Surrogate-model predictions

polar orthorhombic HfO2, first-neighbour pair formed by La at a site normally held by Hf and substitutional Nb on the Hf site by estimated HSE06 → fixed-charge binding energy (q = -4) -0.04 eV
quartz (SiO2) [P3221], Be on Si's site next to F on O's site by estimated HSE06 → E_B (neutral) 6.35 eV
3C-SiC, Zr-on-C substitution immediately neighbouring an extra C atom between lattice sites by ML-predicted HSE06 → binding energy (positive if they attract) (Zr_C(0) + C_i(-1) → Zr_C–C_i(-1)) 1.85 eV
α-Al2O3 [R-3c], Li substituting for Al with La on the Al sublattice as its nearest neighbour by estimated HSE06 → fixed-charge binding energy (q = 0) 1.46 eV
zinc-blende ZnS, Ti_Zn substitutional defect next to the C-on-S substitution by surrogate HSE06 → reaction energy gain for C_S(-2) + Ti_Zn(+1) → C_S–Ti_Zn(-1) 1.6 eV
litharge-type SnO, nearest-neighbor pair of an extra, interstitial Mn atom and P replacing a Sn atom by ML-HSE06 → neutral binding energy 1.64 eV
monoclinic ZrO2 [P21/c], complex of interstitial F and an extra, interstitial N atom by ML-predicted HSE06 → binding energy (positive if they attract) (between neutral defects) 2.16 eV
silicon, Te substituting for Si paired with a Co interstitial by surrogate HSE06 → binding energy of the neutral pair 0.45 eV
wurtzite BeO, one Li atom in an interstitial position in the first coordination shell of Re at a site normally held by Be by surrogate HSE06 → energy released by the reaction Re_Be(+3) + Li_i(+1) → Re_Be–Li_i(+4) -2.03 eV
wurtzite GaN [P63mc], nearest-neighbour configuration of the Na_i defect and an interstitial Be atom by ML-HSE06 → binding energy evaluated at the conduction band's bottom -0.13 eV
zinc-blende InP [F-43m], Hf_In-K_i pair by estimated HSE06 → binding energy of the +2 complex -0.28 eV
InGaZnO4 [P2/m], Ta_In substitutional defect adjacent to Hf at a site normally held by Zn, an ordered alloy by surrogate HSE06 → binding energy for E_F pinned at the valence band's top -0.82 eV
diamond, F on C's site next to interstitial H by ML-predicted HSE06 → binding energy (positive if they attract) (F_C(-1) + H_i(-1) → F_C–H_i(-2)) 3.19 eV
molybdenite (MoS2) [P63/mmc], C_S-In_Mo complex by ML-estimated HSE06 → neutral binding energy 0.46 eV
wurtzite AlN, single Na interstitial and As at a site normally held by N side by side by ML-predicted HSE06 → binding energy in the neutral charge state 0.22 eV
rutile GeO2, Fe atom occupying a Ge site beside an Al atom occupying a Ge site by ML-estimated HSE06 → binding energy (positive if they attract) (Fermi level at mid-gap) -0.38 eV
beta-Si3N4 [P63/m], Be on Si's site next to Ga on Si's site by ML-HSE06 → neutral-state association energy 0.58 eV
bixbyite In2O3, Na in place of one In atom paired with a Na atom at an interstitial site by surrogate HSE06 → binding energy when E_F lies at the conduction band's bottom 1.27 eV
diamond-cubic Ge [Fd-3m], N substituting for Ge paired with a Zn atom occupying a Ge site by ML-HSE06 → binding energy associated with N_Ge(+1) + Zn_Ge(-2) → N_Ge–Zn_Ge(-1) 1.41 eV
zinc-blende GaP [F-43m], oxygen on the phosphorus site paired with a Mn_i interstitial by ML-predicted HSE06 → binding energy of the complex formed via O_P(0) + Mn_i(0) → O_P–Mn_i(0) 1.3 eV
cubic BN, Ge_B-S_N pair by ML-estimated HSE06 → binding energy (positive if they attract) (Fermi level at the valence band's top) -1.54 eV
β-Ga2O3, Ga_i-N_i complex by estimated HSE06 → binding energy associated with Ga_i(+3) + N_i(+1) → Ga_i–N_i(+4) -0.67 eV
HfZrO4 [Pc], K_Zr-Zn_Zr pair, an ordered alloy by ML-HSE06 → binding energy with the Fermi level at the host's own trapped hole's level 1.14 eV
wurtzite ZnO [P63mc], Be_Zn-Y_Zn complex by ML-estimated HSE06 → pair binding energy for a Fermi level at mid-gap 0.2 eV
cubic Sc2O3 [Ia-3], La on the Sc site next to interstitial Na by ML-HSE06 → binding energy (positive if they attract) (La_Sc(+1) + Na_i(+1) → La_Sc–Na_i(+2)) -0.07 eV